Surrogate-model predictions for possibly hypothetical materials (not simulated directly)

Crystal & Functional & Remark & Mass per unit volume [g cm⁻³] \\
\hline
amorphous Co46Fe36B18 & ML-DFT-r2SCAN & a learned potential made the glass & 7.95 \\
glassy (Ge$_{0.53}$Sn$_{0.29}$Hf$_{0.09}$Zr$_{0.09}$)O$_{2}$ & ML-r²SCAN+rVV10 & a learned potential made the glass & 5.38 \\
amorphous Al52Hf22Zr21Ni5 oxide & ML-r²SCAN+rVV10 & a learned potential made the glass & 5.53 \\
amorphous W91Ag5Ta4 oxide & ML-r²SCAN+rVV10 & a learned potential made the glass & 5.57 \\
glassy Si-doped Al$_{2}$O$_{3}$ (5 cation % Si) & ML-r²SCAN+rVV10 & a learned potential made the glass & 3.14 \\
amorphous Nb80Al16Ti4 oxide & ML-r²SCAN+rVV10 & a learned potential made the glass & 4.07 \\
glassy Al-Ca-Si-B-O (cation ratio Al:Ca:Si:B = 58:22:13:7) & ML-r²SCAN+rVV10 & a learned potential made the glass & 2.84 \\
amorphous Cu47La30Lu23 oxide & ML-r²SCAN+rVV10 & a learned potential made the glass & 6.91 \\